Q: What does ML-r2SCAN+rVV10 with HSE06 band edges give for Ru(0001) on B2O3(01−11) (trigonal boria structure)?
A: The electron Schottky barrier is 3.4 eV.

Task: estimate the ML-r2SCAN result for Cu2GeHg2Se8Sn (P-1, triclinic).
Answer: ion-clamped dielectric constant (r²SCAN) 11

Task: estimate the ML-HSE06 result for the Ge_i defect in Ge3Mo3O16Pb2 (P2_1/m, monoclinic) (remark: further charges may be stable).
Answer: acceptor level (0/-) above Ev 3.2 eV

Q: What does ML-r2SCAN, quasi-harmonic to first order give for AsCaHO3 (P2_1/c, monoclinic)?
A: The mean linear thermal expansion coefficient at room temperature from r2SCAN is 14 ppm/K.

Q: What does ML-HSE06 give for Ca7H12BrCl (Cm)?
A: The ε∞ is 3.8.

Task: estimate the ML-HSE06 result for the Cl_O defect in Au2O11S4 (C2/c, monoclinic) (remark: further charges may be stable).
Answer: donor level (+/0) above Ev 1.5 eV

Task: estimate the ML-r2SCAN with HSE06's shift result for melt-quenched amorphous 48.1ZnO–19In2O3–25.3WO3–7.6B2O3 (mol%) (remark: a learned potential made the glass; this method failed a lab check).
Answer: predicted E_Tauc 3.7 eV

Q: What does ML-r2SCAN give for Ga3InIrLaSc6 (P-4m2, tetragonal)?
A: The modulus of rigidity (G) is 38 GPa.